# Surrogate-model predictions for known or invented materials

Y0.5Bi0.5InO3/SrHf0.5Sn0.5O3 on Ba0.5Pb0.5TiO3(001) / an ML model of a dielectric-dependent hybrid+SOC (remark: this method failed a lab check) / valence band offset of Y0.5Bi0.5InO3 with respect to SrHf0.5Sn0.5O3: 1.5 eV
BaNbO6RbSn in P4/nmm, #129 / ML-HSE06, on the structure from r²SCAN+U / ε∞ (HSE06): 4.3
SrO-terminated SrTiO3(001) with a RuAl(110) overlayer / ML-r²SCAN+rVV10 with HSE06 band edges / barrier height ΦBn: 0.7 eV
amorphous Ge6Se94 / ML-r²SCAN+D3 (remark: a learned potential made the glass) / formation energy: 0.0 eV/atom
Cu solute in Ti at 800 K / ML-DFT-r2SCAN / segregation free energy at grain boundaries (ΔF_seg): -0.4 eV
As17H17S23 in P1, #1 / ML-DD-RSH-CAM with spin-orbit coupling / estimated band gap Eg: 3.6 eV
CaS3 in P21/m, S vacancy, in the growth that favours it most / ML-r²SCAN+rVV10 with HSE06 band edges (remark: further charges may be stable) / energy of defect formation with the Fermi level at the gap centre: 0.4 eV
Ag4Al11In3Ti12 in Imm2, #44, (010) surface plane / ML-DFT-r2SCAN / E_vac − EF: 4.3 eV